Surrogate-model predictions

- 4H-SiC, Fe atom at an interstitial site in the +3 charge state: surrogate HSE06 energy barrier for diffusion (excluding formation) 2.88 eV
- SnO2 [P42/mnm], interstitially diffusing Fe [+4], rutile: ML-predicted r2SCAN hopping barrier for long-range diffusion 1.19 eV
- TiO2 [P42/mnm], Ga on interstitial sites, q = +1, rutile: surrogate r2SCAN activation energy for migration 0.81 eV
- ZrO2 [P21/c], vacancy-mediated Mn_Zr (V_Zr partner) carrying total charge -1, monoclinic: ML-predicted r2SCAN hopping barrier for long-range diffusion 2.79 eV
- ZnSe [F-43m], vacancy-assisted Hf on Zn sites (with V_Zn), q = -2, zinc-blende: estimated r2SCAN migration barrier 1.65 eV
- monoclinic HfO2, +1 state of P on O moving with a neighbouring V_O: ML-estimated HSE06 migration barrier 2.61 eV
- C [Fd-3m], I migration by the interstitial mechanism, diamond-cubic, charge -1: ML-predicted r2SCAN migration enthalpy 6.28 eV
- Al2O3 [R-3c], As in interstitial configuration in charge state +1, corundum: ML-r2SCAN rate-limiting migration barrier 2.02 eV
- germanium, interstitially diffusing Cr in charge state +2: ML-r2SCAN rate-limiting migration barrier 0.56 eV
- silicon, Pt interstitial in the +1 charge state: ML-HSE06 migration energy 0.52 eV
- LiTaO3, interstitially diffusing Ga with charge +3, rhombohedral: ML-estimated HSE06 diffusion barrier 1.76 eV
- ZnTe, Sb interstitial [0], zinc-blende: ML-predicted r2SCAN diffusion barrier 0.59 eV